Surrogate-model predictions

| Crystal | Symmetry | Case | Method | Remark | Result |
|---|---|---|---|---|---|
| β-Si3N4 | - | complex of Zn substituting for Si and a Mn interstitial | ML-predicted HSE06 | - | binding energy for Zn_Si(-2) + Mn_i(+2) → Zn_Si–Mn_i(0) 3.29 eV |
| beta-Ga2O3 | C2/m | C atom occupying a Ga site paired with substitutional F on the O sublattice | ML-predicted HSE06 | - | binding energy (positive if they attract) (Fermi level at the conduction band's bottom) 0.89 eV |
| 3C-SiC | - | vacancy on the Si sublattice and substitutional Au on the Si site side by side | estimated HSE06 | - | defect-pair binding energy for Au_Si(-1) + v_Si(-1) → Au_Si–v_Si(-2) 0.56 eV |
| periclase (MgO) | - | substitutional Fe on the Mg site and one Ti atom in place of a host Mg atom on neighbouring sites | ML-predicted HSE06 | - | reaction energy gain for Fe_Mg(0) + Ti_Mg(0) → Fe_Mg–Ti_Mg(0) 0.28 eV |
| bixbyite In2O3 | Ia-3 | substitutional tungsten on the indium sublattice beside a boron atom occupying an indium site | ML-predicted HSE06 | - | binding energy (positive if they attract) (Fermi level at the conduction band's bottom) 0.6 eV |
| GaP | F-43m | Mo on interstitial sites with charge +1, zinc-blende | ML-estimated r2SCAN | - | activation energy for migration 1.21 eV |
| wurtzite AlN | - | one K atom in an interstitial position next to an interstitial Al atom | surrogate HSE06 | shallow levels aren't counted | transition level above valence band (+2/0) 4.47 eV |
| alpha-SnO | P4/nmm | Sc on Sn's site next to interstitial vanadium (V, which isn't a vacancy) | ML-estimated HSE | - | pairing energy (positive if bound) for neutral defects 1.59 eV |